1. Na2BiF6 in Pmn21: ML-r²SCAN (remark: without LO-TO splitting) ω_max(Γ) 478 1/cm
2. Rh2Sb on a diamond(001) substrate: ML-r2SCAN with HSE06 band edges (remark: this method failed a lab check) barrier height ΦBn 4.43 eV